These calculated values have been blurred a little, so none is exact

alpha-Al2O3 [R-3c], C on O's site next to Ti on Al's site; approximate HSE06 hybrid DFT; transition level above valence band (+1/0): 2.3 eV
HfZrO4 (HZO) [Pc], C-C pair (C(O)–C(O)), chemically ordered alloy; approximate HSE06 hybrid DFT (remark: the host may rearrange around C_O–C_O(+6); C_O–C_O(+6) may not be converged; a level of C_O–C_O may be missing); transition level above valence band (+6/+4): 2.27 eV
beta-gallium oxide, Li-Li pair (Li(Ga)–Li(Ga)); approximate HSE06 hybrid DFT (remark: the host may rearrange around Li_Ga–Li_Ga(+1)); transition level above valence band (+1/0): 1.2 eV
wurtzite aluminum nitride, Be-vacancy pair (Be(Al)–V(N)); approximate HSE06 hybrid DFT; transition level above valence band (+1/0): 1.46 eV
A-type lanthanum oxide, H-O pair (H(i)–O(i)); approximate HSE06 hybrid DFT (remark: the host may rearrange around H_i–O_i(-3); H_i–O_i(-3) may not be converged); transition level above valence band (-1/-3): 3.61 eV
wurtzite gallium nitride, Li-Li pair (Li(Ga)–Li(Ga)); approximate HSE06 hybrid DFT (remark: Li_Ga–Li_Ga(-4) may not be converged); transition level above valence band (-3/-4): 2.86 eV
monoclinic HfO2 [P21/c], C on O's site next to Sr on Hf's site; approximate HSE06 hybrid DFT (remark: C_O–Sr_Hf(+4) may not be converged); transition level above valence band (+4/+2): 2.13 eV
4H-silicon carbide, Mg-Si pair (Mg(Si)–Si(C)); approximate HSE06 hybrid DFT; transition level above valence band (0/-1): 1.65 eV
zinc-blende GaAs [F-43m], Mg on Ga's site next to O on As's site; approximate HSE06 hybrid DFT; transition level above valence band (-1/-2): 1.77 eV
α-quartz germanium dioxide [P3_121], P-Y pair (P(Ge)–Y(Ge)); approximate HSE06 hybrid DFT; transition level above valence band (+1/0): 1.59 eV